Machine-learning estimates, not calculations

ML-predicted r2SCAN+rVV10 predicts that Fd-3m LaPt2(111) on Pm-3m SrTiO3(100) (remark: this method failed a lab check: work of separation) has an interfacial work of separation of 1.94 J m⁻².
ML-predicted r2SCAN+rVV10 predicts that Fm-3m TbAs(100) on Fm-3m Al(100) has an interfacial work of separation of 1.33 J m⁻².
ML-predicted r2SCAN+rVV10 gives P6/mmm ZrB2(11-20) on I41md NbAs(103) an interfacial work of separation of 2.41 J m⁻².
ML-predicted r2SCAN+rVV10 gives cubic Fe (110)/fcc Pb (110) an interfacial work of separation of 2.08 J m⁻².
ML-predicted r2SCAN+rVV10 predicts that Pt3Sn (111) on top of KTaO3 (110) (remark: this method failed a lab check: a work of adhesion's change between two substrates) has an interfacial work of separation of 0.72 J m⁻².
ML-predicted r2SCAN+rVV10 gives cubic ZrIr3 (100)/cubic SrTl (110) an interfacial work of separation of 3.09 J m⁻².
ML-predicted r2SCAN+rVV10 predicts that cubic Ca (111)/hexagonal Ni3N (0001) has an interfacial work of separation of 3.16 J m⁻².
ML-predicted r2SCAN+rVV10 gives fcc Au (110)/rhombohedral B6As (10-11) (remark: this method failed a lab check: work of separation) an interfacial work of separation of 2.44 J m⁻².
ML-predicted r2SCAN+rVV10 predicts that hexagonal Hf3Al3C5 (0001)/bcc Cr (110) has an interfacial work of separation of 2.68 J m⁻².
ML-predicted r2SCAN+rVV10 predicts that cubic BaNbO3 (100)/cubic InP (100) (remark: this method failed a lab check: work of separation) has an interfacial work of separation of 1.61 J m⁻².
ML-predicted r2SCAN+rVV10 gives AlB2-type ThNi2 (0001)/cubic CoSi (111) an interfacial work of separation of 4.25 J m⁻².
ML-predicted r2SCAN+rVV10 predicts that Cu3Au-type PaIr3 (110)/hexagonal WC (10-10) has an interfacial work of separation of 4.88 J m⁻².